Estimated by a model fitted to DFT

film of cubic ScB₁₂(100) on MgCu2-type YNi₂(100) | ML-predicted r2SCAN+rVV10 | work of separation: 4.4 J/m²
film of tetragonal Cs₂HgO₂(110) on orthorhombic Li₂PdO₂(001) | ML-predicted r2SCAN+rVV10 | work of separation: 0.8 J/m²